Neural-network predictions (not simulated directly):

crystal, symmetry, system, method, remark, result
VN(110)/Cu(111) interface, -, -, ML-r²SCAN+rVV10, -, interface distance d_int 2.0 Å
Ca3FeO8Si2, "P21/c, monoclinic", -, ML-r²SCAN+U shifted to the HSE06 gap, -, static electronic birefringence 0.014
wurtzite-stannite Cu2MgS4Sn, -, -, "ML-r²SCANh, of the electrons alone, at long wavelengths", -, refraction index 2.5
Y3H6CSeCl9, "P-1, triclinic", -, ML-r²SCAN+rVV10 and r²SCAN, -, e⁻ polaron binding energy 178 meV
AgGePdV, "R3m, rhombohedral", -, ML-r2SCAN, -, reflectivity for light of wavelength 550 nm 52 %
Ag2GeS2Se, "Cmc21, orthorhombic", Hg at the Ag position, "ML-r²SCAN, against HSE06's band edges", -, depth of the defect's deepest level from the nearer band edge 0.29 eV
Ba2CuMoO6, "I4/m, tetragonal", -, ML-r2SCAN, -, width of the largest phonon bandgap 68 1/cm
Al2MoNb3, "R-3m, rhombohedral", -, ML-r2SCAN, -, bulk modulus under hydrostatic loading 167 GPa
CuGe2O5, "I41md, tetragonal", -, ML-r²SCAN+U, -, second-order elastic constant C11 325 GPa
NaCl-type KI(110)/monoclinic Gd3BiO3(001) junction, -, -, ML-r²SCAN+rVV10 with HSE06 band edges, 4f levels left out, conduction-band offset (KI minus Gd3BiO3) -0.3 eV
AlKTe2, "I4/mcm, tetragonal", -, ML-r²SCAN+rVV10 shifted to the HSE06 gap, -, theoretical maximum power conversion efficiency of a 0.5 μm thick solar cell from direct absorption 2 %
InIr3Sc4Si2, "P4/mmm, tetragonal", -, ML-r2SCAN, -, average imaginary part of the interband relative permittivity (800–2500 nm) 25
BaF11Sn2, "P2/c, monoclinic", for T = 300 K, ML-r2SCAN, -, lattice thermal conductivity along the c axis 0.8 W m-1 K-1
Zn2RhSn2, Cmcm, -, ML-r2SCAN, -, "abs. cross section per particle volume (small sphere in water, 700–1350 nm) 3.9 μm²/μm³"
CrO4P, "C2/m, monoclinic", for T = 300 K, ML-r²SCAN+rVV10, -, lattice thermal conductivity κL 24 W m-1 K-1
Cs2Ga8HgS6, "P4mm, tetragonal", -, ML-r²SCAN shifted to the HSE06 gap with spin–orbit coupling, -, photon energy hν at the 10 per micron onset of direct absorption 2.7 eV